Formula, Symmetry, Case, Method, Surface energy γ [J/m²]
CoGa₁₂RhY₂, P1̄, (011) facet, ML-r2SCAN meta-GGA, 1.02